Output of a DFT surrogate

compound; symmetry; theory; result
AlBaCaN4P; P31, #144; ML-r²SCAN; electronic permittivity by r2SCAN 4.86
Bi2F7FeIr2O4; P3m1, #156; ML-r2SCAN+U and PBEsol+U; electronic permittivity 7.13
Al16CdO32Sn7; Pm, #6; ML-r²SCAN; electronic permittivity 3.40
N4SiTi2; I212121, #24; ML-r²SCAN; electronic permittivity 9.4
Ho6ReO12; R-3; ML-r²SCAN; electronic permittivity 4.57
In2GaP3; Imm2; ML-r²SCAN; electronic permittivity by r2SCAN 9.5
Ca8MgNiO10; Pmm2, #25; ML-r²SCAN; electronic permittivity by r2SCAN 3.73
BaAu2O4; I41/a; ML-HSE; electronic permittivity 5.30
C8H6Br2O; R3m, #160; ML-r²SCAN; electronic permittivity by r2SCAN 3.01
CaMg7Zn8Ni4O20; P2/m; ML-HSE; electronic permittivity 3.85
BaO8SnV2; I41/acd, #142; ML-r2SCANh; electronic permittivity 3.48
Cs14Ge4Se15; C2221, #20; ML-r²SCAN; electronic permittivity by r2SCAN 3.80
Be6In3Ni2Se12Sr; P-1, #2; ML-r²SCAN; electronic permittivity 8.3
CoO12SrW3Y2; C2/c, #15; ML-HSE; electronic permittivity 5.31
B4CaO7; Pnma, #62; ML-r²SCAN; electronic permittivity by r2SCAN 3.01
F6MgTe; R-3, #148; ML-HSE; electronic permittivity 2.35
GeN2OTi; Pm, #6; ML-r²SCAN; electronic permittivity 6.65
Al8In8Te3S21; P-31m; ML-r²SCAN; electronic permittivity 6.18
AlCu4Ga3Se8; P1, #1; ML-HSE; electronic permittivity 7.38
SSn; Pnma, #62; ML-r2SCAN and r2SCAN+rVV10; electronic permittivity 12.6
As4Ga2SiZn; I-42m, #121; ML-r²SCAN; electronic permittivity by r2SCAN 11.1
Ba3Np2O9Pu; C2/m, #12; ML-HSE; electronic permittivity 4.35
Ag4SiTe4; I-4, #82; ML-r²SCAN; electronic permittivity by r2SCAN 10.3
Ga5La3O12; Ia-3d, #230; ML-HSE06+D3; electronic permittivity 3.77